Y3ReO (C2/m); ML-r2SCAN; predicted VBM–CBM gap 0.0 eV
Hg₃In₂S₆ (#12); ML-r2SCAN; B_0 37 GPa